Estimates from a network trained on simulations (not calculations).

ML-r²SCAN+rVV10 run on RhAu₃Sb₂ in R3̄m finished: reflectivity (633 nm) = 60 %
ML-r²SCAN run on Hf3Zr2Ga3As7 in Pnma finished: reflectivity (633 nm) = 47 %
ML-r²SCAN run on MgRuIrIn in F4̄3m finished: reflectivity (633 nm) = 46 %
ML-r²SCAN+rVV10 run on AuSnBi2 in R-3m finished: reflectivity (633 nm) = 85 %
ML-r²SCAN run on ScInGa₅Fe₆Rh₂ in P4/mmm finished: reflectivity (633 nm) = 55 %
ML-r²SCAN run on Ta15Zr in I4/mmm finished: reflectivity (633 nm) = 58 %
ML-r²SCAN run on Sc₃GaP in Pm3̄m finished: reflectivity (633 nm) = 54 %
ML-r²SCAN+rVV10 run on LaY₃Te₄ in P6₃/mmc finished: reflectivity (633 nm) = 48 %
ML-r²SCAN run on NbMoC₂ in R3̄m finished: reflectivity (633 nm) = 58 %
ML-r²SCAN run on LaPtIn₂ in Cmcm finished: reflectivity (633 nm) = 55 %
ML-r²SCAN run on TbZnAl in Cm finished: reflectivity (633 nm) = 53 %
ML-r²SCAN run on Lu₇ThB₁₆Ru₈ in Immm finished: reflectivity (633 nm) = 51 %
ML-r²SCAN run on MgCrRh₄In₂ in P4/mmm finished: reflectivity (633 nm) = 58 %
ML-r²SCAN run on BaPd₂PtAu₄ in R3̄m finished: reflectivity (633 nm) = 56 %
ML-r²SCAN run on Ti₂Sn₃ in Fdd2 finished: reflectivity (633 nm) = 54 %
ML-r²SCAN run on SrPt2GeNi in I4mm finished: reflectivity (633 nm) = 57 %
ML-r²SCAN run on Sc₂Ru₅Si₃ in Cmc2₁ finished: reflectivity (633 nm) = 53 %
ML-r²SCAN run on PdPtAu4 in C2/m finished: reflectivity (633 nm) = 62 %
ML-r²SCAN run on Ca₆Cu₅Ge in Cmmm finished: reflectivity (633 nm) = 66 %
ML-r²SCAN run on MnPt₆Au in P4/mmm finished: reflectivity (633 nm) = 68 %
ML-r²SCAN run on Hf₃CuPt₄Rh₈ in P1 finished: reflectivity (633 nm) = 60 %
ML-r²SCAN run on Cu₆FeNiIn₂ in I4mm finished: reflectivity (633 nm) = 65 %
ML-r²SCAN run on Be5Pd2Al in I4/mcm finished: reflectivity (633 nm) = 61 %
ML-r²SCAN run on Sr₂Pd₃Sb in R3̄m finished: reflectivity (633 nm) = 56 %